{"compound": "amorphous Si32.2Hf5.2O37.5N25", "method": "ML-r²SCAN with HSE06's shift", "remark": "a learned potential made the glass; this method failed a lab check", "predicted Tauc gap energy ET [eV]": 4.38}
{"compound": "(0001)-oriented K8H3Br4Cl surface", "space_group": "R-3m", "system": "from the bulk band edges", "method": "ML-HSE06 hybrid DFT", "ionization potential [eV]": 6.04}
{"compound": "NaRuF6", "space_group": "R-3", "method": "ML-r2SCAN meta-GGA", "remark": "without LO-TO splitting", "ω_max(Γ) [cm^-1]": 663}
{"compound": "In2ScSe", "space_group": "P-3m1", "system": "(01-11) surface", "method": "ML-r²SCAN+rVV10", "surface formation energy [J/m²]": 0.55}
{"compound": "In0.5Ga0.5Sb/Zn0.9375Mg0.0625Se0.1875Te0.8125 on In0.25Al0.75Sb(001)", "method": "ML-HSE06 + spin-orbit coupling", "remark": "this method failed a lab check", "conduction band offset of the second layer with respect to the first layer [eV]": 0.55}
{"compound": "TiNi on N-terminated diamond(001)", "method": "ML-r2SCAN meta-GGA", "γ_int [J/m²]": 1.31}
{"compound": "amorphous SiO2/HfO2 gate stack with 75% Dy–25% Lu oxide dipole layer", "method": "ML-r2SCAN meta-GGA", "remark": "a learned potential made the glass; this method failed a lab check; the HfO2 is largely crystalline", "ΔVth [V]": -0.346}
{"compound": "1L-SnS2 on a titanium nitride (110) electrode", "method": "ML-r²SCAN+rVV10", "ideal work of separation (unrelaxed) [J/m²]": 4.40}
{"compound": "BaSrNdAlO5", "space_group": "P-6m2", "method": "ML-r2SCAN meta-GGA", "κL (avg., isotopically pure, 300 K, r2SCAN-BTE) [W/m·K]": 2.69}
{"compound": "Co3B7O13Br", "space_group": "R3c", "method": "ML-r²SCAN+U", "elastic shear modulus [GPa]": 98}
{"compound": "Pt2ZnIn", "space_group": "P4/mmm", "system": "neutral Pt vacancy, Pt-rich", "method": "ML-r2SCAN meta-GGA", "formation enthalpy [eV]": 0.88}
{"compound": "Hf3CoSb5Se14", "space_group": "C2/m", "method": "ML-r²SCAN+rVV10", "elastic shear modulus [GPa]": 18.3}